Estimated by a model fitted to DFT

## argutite (GeO2), interstitial H next to interstitial Li
ML-HSE06 results
binding energy (Fermi level at mid-gap): -0.21 eV

## cubic Sc2O3 (space group Ia-3), C substituting for Sc next to N at an O site
estimated HSE06 results
binding energy of the complex formed via C_Sc(+1) + N_O(+4) → C_Sc–N_O(+5): 1.61 eV

## HfZrO4 (space group Pc), 1NN complex of H at an interstitial site with one Fe atom in an interstitial position, an ordered alloy
ML-predicted HSE06 results
neutral complex dissociation energy: 1.51 eV

## wurtzite ZnO (space group P63mc), F_i interstitial beside sulfur on the oxygen site
ML-HSE06 results
complex binding energy for total charge +1: 1.62 eV

## α-Al2O3, K replacing an Al atom paired with interstitial F
estimated HSE06 results
binding energy for K_Al(-2) + F_i(0) → K_Al–F_i(-2): 1.16 eV

## bulk 2H-MoS2, substitutional tin on the molybdenum sublattice beside selenium at a sulfur site
ML-predicted HSE06 results
binding energy of the pair in charge state -2: -0.05 eV

## monoclinic Ga2O3, substitutional Na on the Ga site directly beside the Zn_Ga substitutional defect
surrogate HSE06 results
binding energy for Na_Ga(0) + Zn_Ga(-1) → Na_Ga–Zn_Ga(-1): 0.46 eV

## cubic CdTe, Br_Te-Na_i complex
ML-estimated HSE06 results
binding energy (positive if they attract) (between neutral defects): -0.02 eV

## β-Si3N4, one Mn atom in place of a host Si atom adjacent to the N vacancy
ML-predicted HSE06 results
binding energy in the neutral charge state: 3.21 eV

## c-In2O3, As on In's site next to La on In's site
estimated HSE06 results
binding energy (positive if they attract) (Fermi level at mid-gap): 0.37 eV

## orthorhombic Si2N2O, N_O-Co_i pair
ML-HSE06 results
binding energy of the 0 complex: 1.5 eV

## 4H-SiC, nearest-neighbor pair of Se replacing a C atom and a K atom occupying a Si site
estimated HSE06 results
neutral binding energy: 5.08 eV

## fluorite CaF2, In_Ca-Si_Ca pair
estimated HSE06 results
pair binding energy at total charge +3: -0.24 eV

## α-quartz SiO2, nearest-neighbor pair of potassium on the silicon site and a Hf_Si substitution
ML-HSE06 results
binding energy (positive if they attract) (Hf_Si(0) + K_Si(-1) → Hf_Si–K_Si(-1)): 1.18 eV

## wurtzite AlN, substitutional zinc on the aluminum sublattice paired with a lithium interstitial
ML-predicted HSE06 results
binding energy (Fermi level at mid-gap): 0.91 eV

## rock-salt MgO, complex of F on the O site and Sn in place of one Mg atom
surrogate HSE06 results
binding energy evaluated at the valence band's top: -1.13 eV

## monoclinic HfO2, extra Be atom between lattice sites immediately neighbouring the O monovacancy
ML-predicted HSE06 results
pair binding energy at total charge +2: 1.4 eV

## rutile SnO2, nearest-neighbor pair of a Li interstitial and an extra, interstitial Li atom
ML-predicted HSE06 results
binding energy with pair and constituents neutral: -0.16 eV

## CuAu-type InGaAs2, P_In-V_As pair, an ordered alloy
ML-estimated HSE06 results
Fermi-level-dependent binding energy at mid-gap: 0.24 eV

## anatase TiO2 (space group I41/amd), Fe on the Ti site beside an As_Ti substitution
ML-HSE06 results
binding energy with pair and constituents neutral: 2.29 eV

## cubic Y2O3 (space group Ia-3), nearest-neighbour configuration of the Sn_Y substitutional defect and a single Cu atom replacing Y
estimated HSE06 results
fixed-charge binding energy for Cu_Y(+2) + Sn_Y(+1) → Cu_Y–Sn_Y(+3): 0.04 eV

## wurtzite GaN (space group P63mc), Sn at a site normally held by Ga in the first coordination shell of the O_i defect
surrogate HSE06 results
binding energy in the neutral charge state: 0.66 eV

## diamond cubic Si (space group Fd-3m), Ag occupying one Si site and Bi occupying one Si site on neighbouring sites
ML-predicted HSE06 results
pair binding energy for a Fermi level at mid-gap: 0.62 eV

## 2H-WSe2, Si-on-W substitution in the first coordination shell of the Zn_W substitutional defect
estimated HSE06 results
fixed-charge binding energy for Si_W(0) + Zn_W(-1) → Si_W–Zn_W(-1): 0.48 eV

## germanium, interstitial N next to interstitial O
ML-predicted HSE06 results
binding energy (positive if they attract) (N_i(-1) + O_i(0) → N_i–O_i(-1)): 0.93 eV

## monoclinic ZrO2, Sn_Zr-O_i complex
surrogate HSE06 results
binding energy (positive if they attract) (Sn_Zr(0) + O_i(+1) → Sn_Zr–O_i(+1)): 0.1 eV

## rhombohedral LaAlO3 (space group R-3c), nearest-neighbour configuration of Cu at an interstitial site and one Ba atom in place of a host La atom
ML-predicted HSE06 results
complex binding energy with E_F at the conduction band's bottom: 0.09 eV

## zircon, ZrSiO4, Fe_Zr-N_O pair
ML-predicted HSE06 results
binding energy of the -2 complex: -0.24 eV

## zinc-blende BAs, complex of gallium substituting for boron and tungsten replacing a boron atom
surrogate HSE06 results
binding energy for all-neutral constituents: 0.07 eV

## zinc-blende ZnS, Nb_Zn substitution beside germanium substituting for zinc
surrogate HSE06 results
binding energy with the Fermi level at the valence band's top: -0.71 eV

## cubic GaAs, nearest-neighbour pair of a single Cr interstitial and Sc occupying one Ga site
ML-predicted HSE06 results
binding energy for all-neutral constituents: 0.25 eV

## InGaZnO4 (space group P2/m), F on O's site next to P on Zn's site, an ordered alloy
ML-estimated HSE06 results
neutral complex dissociation energy: -0.11 eV